These calculated values have been blurred a little, so none is exact

| Crystal | Space group | Case | Method | Remark | Result |
|---|---|---|---|---|---|
| monoclinic ZrO2 | - | complex of a single Ta atom replacing Zr and one O atom in an interstitial position at nearest-neighbour separation | approximate HSE06 | Ta_Zr–O_i(-2) is lower with its parts further apart | binding energy of the complex formed via Ta_Zr(0) + O_i(-2) → Ta_Zr–O_i(-2) 0.57 eV |
| HfZrO4 | Pc | W occupying one Hf site with substitutional La on the Zr site as its nearest neighbour, an ordered alloy | approximate HSE06 | - | binding energy (attraction positive) for La_Zr(0) + W_Hf(+2) → La_Zr–W_Hf(+2) 0.59 eV |